tetragonal Mg15O14 in P4/mmm; ML-r2SCAN; resistivity times mean free path along worst axis: 192 ×10⁻¹⁶ Ω m²
Cu4GaAl in C2/m; ML-r2SCAN; resistivity times mean free path along worst axis: 10.2 ×10⁻¹⁶ Ω m²
orthorhombic SrIn2Ag in Cmcm; ML-r2SCAN; resistivity times mean free path along worst axis: 25.6 ×10⁻¹⁶ Ω m²
monoclinic NbIrPd4 in C2/m; ML-r2SCAN; resistivity times mean free path along worst axis: 15.1 ×10⁻¹⁶ Ω m²
monoclinic Au3PbAs in P21/m; ML-r2SCAN+rVV10; resistivity times mean free path along worst axis: 37.8 ×10⁻¹⁶ Ω m²
monoclinic Rb3Ta2Nb3Te14 in Cm; ML-r2SCAN+rVV10; resistivity times mean free path along worst axis: 468 ×10⁻¹⁶ Ω m²
orthorhombic TiCoGe4 in Cmmm; ML-r2SCAN; resistivity times mean free path along worst axis: 34.6 ×10⁻¹⁶ Ω m²
Hf4GeC2S in P-6m2; ML-r2SCAN; resistivity times mean free path along worst axis: 37.1 ×10⁻¹⁶ Ω m²
tetragonal MnCuZnAl in P4mm; ML-r2SCAN; resistivity times mean free path along worst axis: 14.0 ×10⁻¹⁶ Ω m²
MgHf2Ni9 in Pmm2; ML-r2SCAN; resistivity times mean free path along worst axis: 25.8 ×10⁻¹⁶ Ω m²
rhombohedral Ca3PdPt8 in R-3m; ML-r2SCAN; resistivity times mean free path along worst axis: 30.8 ×10⁻¹⁶ Ω m²
tetragonal CaZrTe in P4/nmm; ML-r2SCAN; resistivity times mean free path along worst axis: 233 ×10⁻¹⁶ Ω m²
monoclinic Ge4Ir2Pd2Pt4Rh7 in Pm; ML-r2SCAN; resistivity times mean free path along worst axis: 17.5 ×10⁻¹⁶ Ω m²
monoclinic Ba3Ru2Au2 in C2/m; ML-r2SCAN; resistivity times mean free path along worst axis: 92 ×10⁻¹⁶ Ω m²
Mg6VGe3W10 in P-6m2; ML-r2SCAN; resistivity times mean free path along worst axis: 60 ×10⁻¹⁶ Ω m²
ScPdAl3 in Pnma; ML-r2SCAN; resistivity times mean free path along worst axis: 42.0 ×10⁻¹⁶ Ω m²
monoclinic Mn2Se3Te in Pc; ML-r2SCAN+rVV10; resistivity times mean free path along worst axis: 42.4 ×10⁻¹⁶ Ω m²
tetragonal Ti2FeAl in I4/mmm; ML-r2SCAN; resistivity times mean free path along worst axis: 27.3 ×10⁻¹⁶ Ω m²
Sr8AuTe2 in C2/m; ML-r2SCAN; resistivity times mean free path along worst axis: 80 ×10⁻¹⁶ Ω m²
monoclinic MgSrTiGe2Si in Cm; ML-r2SCAN; resistivity times mean free path along worst axis: 75 ×10⁻¹⁶ Ω m²
Nb2ZnGa3Sn in P1; ML-r2SCAN; resistivity times mean free path along worst axis: 28.7 ×10⁻¹⁶ Ω m²
tetragonal V14Cd7BW46 in P-42m; ML-r2SCAN; resistivity times mean free path along worst axis: 34.0 ×10⁻¹⁶ Ω m²
rhombohedral Hg2Ru3Si in R-3m; ML-r2SCAN; resistivity times mean free path along worst axis: 21.8 ×10⁻¹⁶ Ω m²
monoclinic Sr3MgZrGa12Au4 in P21/m; ML-r2SCAN; resistivity times mean free path along worst axis: 65 ×10⁻¹⁶ Ω m²